Estimates, from a fitted model

For each compound: ML-estimated E_g [electron-volts]; ML-estimated static relative permittivity
EuGe$_{4}$Ir$_{4}$Zn$_{2}$ (I$\bar{4}$2m, no. 121), 0.38, 25.0
Ba$_{7}$P$_{4}$S$_{24}$Si$_{2}$Tb$_{2}$, 3.3, 10.3
Ba$_{6}$Ag$_{2.88}$Sn$_{4.12}$S$_{16}$, 1.9, 13.5
Na3YNb3VO13, 3.1, 24.4
Gd$_{4}$Na$_{4}$Rb$_{2}$S$_{9}$, 3.3, 12.5
Fe1.8Ni0.2O3, 2.1, 19.9
Li$_{3}$B$_{7}$Se$_{0.12}$O$_{11.88}$, 6.7, 5.8
Ba$_{2}$Hg$_{2}$OP$_{2}$, 0.9, 22.4